Properties predicted by machine learning (not simulated directly):

ML-r²SCAN shifted to the HSE06 gap + spin-orbit coupling run on Ca1 F6 O4 S3 (space group Fm-3m) finished: direct absorption at 589 nm = 0.0 per μm